Surrogate-model predictions

With estimated HSE06, we obtain for a nearest-neighbor pair of interstitial N and N replacing an O atom in monoclinic HfO2 a reaction energy gain for N_O(-1) + N_i(+1) → N_O–N_i(0) of 1.54 eV.
Calculations on a single S atom replacing C in the first coordination shell of the O-on-C substitution in 3C-SiC with ML-estimated HSE06 yield a fixed-charge binding energy for O_C(0) + S_C(+2) → O_C–S_C(+2) of 0.95 eV.